crystal; symmetry; case; theory; remark; result
SnKIO₆; P6₃22; -; ML-DFT (r2SCAN); without LO-TO splitting; ω_max(Γ) 704 cm-1
Pt₃TiMg; P-1; -; ML-DFT (r2SCAN); -; ħω_p 3.10 eV
glassy tantalum lanthanum oxynitride (La/(Ta+La) = 0.36, N/(N+O) = 0.07); -; -; ML-hybrid DFT (HSE06); a learned potential made the glass; estimated band gap including tail states 4.37 eV
BiVTe₂O₈(11-2) slab; C2/c; from the bulk band edges; ML-hybrid DFT (HSE06); -; E_vac − E_VBM 7.49 eV
FeGaSiO5; R3m; -; ML-r2SCANh; -; ΔH_f -2.30 eV/atom
CaP₂O₆ (calcium metaphosphate); P-3; (10-10)-oriented surface; ML-DFT (r2SCAN); -; γ_surf 0.62 J m-2
GaSb (110)/Zr₆FeAl₂ interface; -; -; ML-DFT (r2SCAN); -; areal energy density of the interface -0.03 J m-2
NdAl3(BO3)4; R32; at 300 K; ML-DFT (r2SCAN); -; isotopically pure lattice thermal conductivity 9.7 W/(m K)